{"compound": "Rb2MgBr4", "space_group": "Pnma", "method": "ML-r2SCAN + SOC", "r2SCAN+SOC band gap [eV]": 4.69}
{"compound": "KMnTe4", "space_group": "P212121", "method": "ML-r2SCAN + SOC", "r2SCAN+SOC band gap [eV]": 0.36}
{"compound": "Ca3MgTa2CrN8", "space_group": "P21/c", "method": "ML-r2SCAN + SOC", "r2SCAN+SOC band gap [eV]": 0.71}
{"compound": "CePdBr6", "space_group": "C2/m", "method": "ML-r2SCAN + SOC", "r2SCAN+SOC band gap [eV]": 0.65}
{"compound": "YLiS2", "space_group": "R-3m", "method": "ML-r2SCAN + SOC", "r2SCAN+SOC band gap [eV]": 2.38}
{"compound": "antimony sulfide", "space_group": "Fdd2", "method": "ML-r2SCAN + SOC", "r2SCAN+SOC band gap [eV]": 0.76}
{"compound": "BiSbS3", "space_group": "P21/m", "method": "ML-r2SCAN + SOC", "r2SCAN+SOC band gap [eV]": 0.60}
{"compound": "H15C19", "space_group": "P3", "method": "ML-r2SCAN + SOC", "r2SCAN+SOC band gap [eV]": 2.90}
{"compound": "CsZrTe3", "space_group": "C2", "method": "ML-r2SCAN + SOC", "r2SCAN+SOC band gap [eV]": 0.65}
{"compound": "F5H3BrN2S", "space_group": "P21/c", "method": "ML-r2SCAN + SOC", "r2SCAN+SOC band gap [eV]": 2.99}
{"compound": "Ba7H16Ta2O", "space_group": "P21212", "method": "ML-r2SCAN + SOC", "r2SCAN+SOC band gap [eV]": 1.15}
{"compound": "C6Cs2O2Ge2Cl2", "space_group": "P-1", "method": "ML-r2SCAN + SOC", "r2SCAN+SOC band gap [eV]": 2.76}
{"compound": "Li10ZnGeBr4O5", "space_group": "P1", "method": "ML-r2SCAN + SOC", "r2SCAN+SOC band gap [eV]": 3.48}
{"compound": "AgAlI4", "space_group": "I-4", "method": "ML-r2SCAN + SOC", "r2SCAN+SOC band gap [eV]": 3.32}
{"compound": "Cs3VMg4", "space_group": "Pnma", "method": "ML-r2SCAN + SOC", "r2SCAN+SOC band gap [eV]": 0.43}
{"compound": "BaZnOTe", "space_group": "R3m", "method": "ML-r2SCAN + SOC", "r2SCAN+SOC band gap [eV]": 2.15}